* arsenopyrite-type RuSbS, Va_Sb defect: ML-DD-RSH-CAM (remark: further charges may be stable) E(+1/0) - E_VBM 0.33 eV
* AuSbO4 (C2/c, #15), Va_O defect: ML-HSE06 (remark: further charges may be stable) E(+1/0) - E_VBM 1.02 eV